Estimated by a model fitted to DFT

Task: estimate the ML-predicted r²SCAN+rVV10 result for Ti₂AlC (0001) deposited on Ru (101̄0).
Answer: ideal work of separation (W_sep) 5.8 J/m²

Q: What does ML-predicted r²SCAN+rVV10 give for TaO₂ (110) deposited on Co₂AlSi₂ (0001)?
A: The ideal work of separation (W_sep) is 1.6 J/m².